Q: What does ML-r2SCAN+rVV10 give for Sr2YS3 in P63/mmc?
A: The G is 42.6 GPa.

Task: estimate the ML-r2SCAN+rVV10 result for amorphous Hf65Ba15Si15Ta5 oxide (remark: a learned potential made the glass).
Answer: Young's modulus (Y) 103 GPa

Q: What does ML-r2SCAN give for V2BeSn3 in C2221?
A: The bulk modulus is 92 GPa.

Task: estimate the ML-r2SCAN with HSE06 band edges result for the La4Rh3/ZnO(000-1) interface (remark: this method failed a lab check).
Answer: n-type barrier height -0.10 eV

Q: What does ML-r2SCAN+rVV10 give for Ni2OTe2 (2L) (remark: this method failed a lab check)?
A: The work of separation W_sep is 0.411 J m-2.

Task: estimate the ML-r2SCAN result for crystalline TaCo on amorphous ZrO2 (remark: a learned potential made the glass; this method failed a lab check).
Answer: effective gate work function φm,eff 3.86 eV

Task: estimate the ML-HSE06 result for Ga1 Se2 in I41.
Answer: estimated band-gap energy 1.71 eV

Q: What does ML-r2SCAN give for the Ag1 Gd1 Te2 (101) surface in P-421m?
A: The ionisation energy is 5.22 eV.

Q: What does ML-HSE06 + SOC give for the AlSb0.875As0.125/In0.5625Ga0.4375As0.25Sb0.75 interface, pseudomorphic on InAs(001) (remark: this method failed a lab check)?
A: The conduction band offset ΔEc (positive if lower in AlAs0.125Sb0.875) is -0.79 eV.

Q: What does ML-r2SCAN give for the Re/AlGaSb2(001) interface?
A: The interfacial energy σ is 1.34 J m-2.

Task: estimate the ML-HSE06 result for InYF6 in Fm-3m.
Answer: optical dielectric constant 1.89

Q: What does ML-RPBE give for the Fe8 Ge2 La6 Si3 (201) surface in P-421m?
A: The E_ads(O) from RPBE is -2.22 eV.

Q: What does ML-r2SCAN on a learned potential's paths give for vacancy-mediated Ba self-diffusion in Ba16 O15 Se1 in Im-3m (ion charge: 3, path: the easiest)?
A: The migration barrier Em is 1.29 eV.

Q: What does ML-r2SCAN+rVV10 give for Cl6 Cs1 Re1 Tl1 in P-31c?
A: The conduction-band effective mass is 16.1 m0.

Q: What does ML-r2SCAN give for ordered Zr2.5Ti0.5CrTe6 in P-1?
A: The intraband plasma energy at the r2SCAN level is 1.49 eV.

Q: What does ML-PBEsol+U give for magnesium hexafluorostannate (MgSnF6) in R-3?
A: The εs is 5.01.